Machine-learning estimates, not calculations

According to ML-r2SCAN+rVV10, WC (10-10) on Ag2BaSnSe4 (010) (remark: this method failed a lab check: work of separation) has a work of separation of 0.93 J/m2.